crystal & space group & system & method & energy of formation [eV] \\
\hline
PdMoSi & Pnma & neutral V$_{Si}$ defect, Si-rich conditions & ML-r2SCAN & 2.7 \\
BiAg$_5$F$_8$ & I-4 & neutral V$_{Bi}$ defect, Bi-rich conditions & ML-r2SCAN & 5.6 \\
MgB$_2$C$_6$ & Cmce & neutral V$_{Mg}$ defect, Mg-rich conditions & ML-r2SCAN & 2.7 \\
Ba5Zr5Ir6O24 & I4mm & neutral Ba vacancy, Ba-rich & ML-r2SCAN & 5.4 \\
LaGaO$_3$ (lanthanum gallate) & P2$_1$/c & neutral V$_{O}$ defect, O-rich conditions & ML-r2SCAN+U & 4.4 \\
La$_3$AsS$_3$ & R3c & neutral V$_{S}$ defect, S-rich conditions & ML-r2SCAN & 4.5 \\
Ca$_2$Sb$_2$O$_7$ (calcium pyroantimonate) & P2$_1$ & neutral V$_{O}$ defect, O-rich conditions & ML-r2SCAN & 3.1 \\
Sn$_{13}$Cu$_3$Pd$_{10}$Zr$_{13}$ & P1 & neutral V$_{Zr}$ defect, Zr-rich conditions & ML-r2SCAN & 0.8 \\